Estimated by a model fitted to DFT

Crystal  Method  Remark  Result
Ni (001)/C49-structured TiSi2 (010) stack  ML-predicted r2SCAN+rVV10  this method has passed no lab check, and failed one on pairs that react  reversible work per unit area to separate the interface into two free surfaces 4.34 J m-2
AgScSe2 (0001) on PbTi3O7 (001)  ML-predicted r2SCAN+rVV10  -  work per unit area to separate the interface into two free surfaces 0.89 J m-2
Ac (111) on YPO4 (100)  ML-predicted r2SCAN+rVV10  this method failed a lab check: work of separation  work per unit area to separate the interface into two free surfaces 1.01 J m-2
PtSe2 (0001) on IrO2 (101)  ML-predicted r2SCAN+rVV10  -  work per unit area to separate the interface into two free surfaces 0.65 J m-2
Ni (111) on AlSb (111)A  ML-predicted r2SCAN+rVV10  this method failed a lab check: work of separation  work per unit area to separate the interface into two free surfaces 2.52 J m-2
AuZn (100) on PdCu3 (111)  ML-predicted r2SCAN+rVV10  -  work per unit area to separate the interface into two free surfaces 3.12 J m-2
LaPd3 (110) on Sr2SnS4 (010)  ML-predicted r2SCAN+rVV10  this method failed a lab check: work of separation  work per unit area to separate the interface into two free surfaces 1.34 J m-2
Ni (111) on NbTe2 (10-1)  ML-predicted r2SCAN+rVV10  -  work per unit area to separate the interface into two free surfaces 1.48 J m-2
VFeSb (110) on Cu3NbSe4 (110)  ML-predicted r2SCAN+rVV10  -  work per unit area to separate the interface into two free surfaces 1.56 J m-2
VIr3 (100) on BaNb4O6 (100)  ML-predicted r2SCAN+rVV10  -  work per unit area to separate the interface into two free surfaces 3.99 J m-2
LaYO3 (001) on Pb2OClF (001)  ML-predicted r2SCAN+rVV10  -  work per unit area to separate the interface into two free surfaces 0.95 J m-2
Ni3Se2 (01-12) on Ti3Se4 (10-10)  ML-predicted r2SCAN+rVV10  -  work per unit area to separate the interface into two free surfaces 1.33 J m-2